Surrogate-model predictions

InGaZnO4 (P2/m, #10), barium–silicon complex (Ba_In–Si_Ga), ordered mixed crystal by surrogate HSE06 => binding energy (positive if they attract) (Ba_In(-1) + Si_Ga(+1) → Ba_In–Si_Ga(0)) 0.53 eV
ZrO2 (P21/c), Zn migration by the interstitial mechanism, monoclinic, charge +2 by estimated HSE06 => migration barrier 2.22 eV
monoclinic HfO2, iodine–lutetium complex (I_O–Lu_Hf) by surrogate HSE06 (remark: shallow levels aren't counted) => transition level above valence band (+6/+4) 0.46 eV
4H-SiC, beryllium–palladium complex (Be_C–Pd_C) by ML-predicted HSE06 => binding energy (positive if they attract) (Be_C(-1) + Pd_C(+1) → Be_C–Pd_C(0)) 1.94 eV